| formula | symmetry | functional | shear modulus [GPa] |
|---|---|---|---|
| Ti₆Be₃Ni₄BC₄ | P6₃/mmc, hexagonal | ML-r²SCAN | 125 |
| AgRhO₂ | R-3m, rhombohedral | ML-r²SCAN+rVV10 | 40.5 |
| Y4Al4ZnCu3PdPt | P3m1 | ML-r²SCAN | 46.8 |
| MgBe7Sn8S16 | I-4 | ML-r²SCAN | 25.5 |
| SrRuRhB₂ | I-4m2, tetragonal | ML-r²SCAN | 54 |
| Zn₂CoTa₂O₈ | C2/c, monoclinic | ML-r²SCAN+U | 56 |
| Zr2PdB10 | Pbam | ML-r²SCAN | 116 |
| ordered Sr₀.₂₅Ca₀.₇₅Zn₂As₂ | Pmn2₁, orthorhombic | ML-r²SCAN+rVV10 | 39.1 |
| Ba₄CaCeSe₂S | R-3m, rhombohedral | ML-r²SCAN+rVV10 | 11.0 |
| TaH₆C₂O₂Br₃ | P-1, triclinic | ML-r²SCAN+rVV10 | 6.3 |
| RbLi₂La₂NiAu₆ | Immm, orthorhombic | ML-PBEsol | 19.1 |
| V₃Li₅ | P4/mmm, tetragonal | ML-r²SCAN | 21.5 |